compound, space group, case, functional, remark, result
Co4Ge3Si, P21/m, (012) surface, an ML model of the study of adsorption in HSE06+D4 (starting from r2SCAN's structures), -, adsorption energy E_ads of H2O calculated using HSE06 with the D4 dispersion correction -0.67 eV
SrMn3As3, P63/m, -, ML-DFT-HSE06, -, estimated band-gap energy 0.03 eV
Zn2InAl2, I4/mmm, (105) surface, ML-DFT-r2SCAN, -, WF 4.14 eV
ScZr2As, P42/n, -, ML-DFT-r2SCAN, -, intraband plasma frequency 1.71 eV
cesium metaphosphate (CsPO3), Pma2, -, ML-DFT-r2SCAN, -, shear modulus G 10.4 GPa
melt-quenched amorphous Se55Ga36Te9, -, -, ML-r2SCAN+rVV10, a learned potential made the glass, modulus of elasticity 31.6 GPa
KSbO3/PbHf0.75Ti0.25O3 on SrZrO3(001), -, -, an ML model of a dielectric-dependent hybrid+SOC, this method failed a lab check, conduction-band offset (PbHf0.75Ti0.25O3 minus KSbO3) 2.95 eV
ZnTiO3, R-3, -, ML-DFT-r2SCAN, -, ε_inf 5.28
MgY2VO6, P1, -, ML-r2SCAN+U, without LO-TO splitting, highest-frequency Γ mode without LO–TO splitting 704 cm-1
AgCuCdSiSe4, I-4, Br at the Se position, ML-r2SCAN with HSE06 band edges, further charges may be stable, (+/0) defect level above the top of the valence band 1.31 eV
Ba7RaBi8O20, P-3, -, ML-DFT-r2SCAN, -, estimated band-gap energy 2.69 eV
VCaFe2, P21/c, -, ML-DFT-r2SCAN, -, formation energy per atom 0.16 eV/atom